Machine-learning estimates, not calculations

formula & functional & remark & work per unit area to separate the interface into two free surfaces [J/m^2] \\
\hline
R3m GeTe(11-20) on P212121 BaSiO3(001) & estimated r2SCAN+rVV10 & - & 0.5 \\
VTc(111) deposited on Ta$_2$Ni(110) & estimated r2SCAN+rVV10 & - & 5.3 \\
Ca$_3$Ti$_2$O$_7$(100) deposited on molybdenum trioxide (100) & estimated r2SCAN+rVV10 & - & 0.6 \\
thorium monotelluride (110) deposited on bismuth ferrite (11$\bar{2}$0) & estimated r2SCAN+rVV10 & this method failed a lab check: work of separation & 3.5 \\